Machine-learning estimates, not calculations

* ferroelectric orthorhombic HfO2, Lu on Hf's site next to interstitial Cu: estimated HSE06 binding energy (positive if they attract) (Lu_Hf(-1) + Cu_i(-3) → Lu_Hf–Cu_i(-4)) -0.02 eV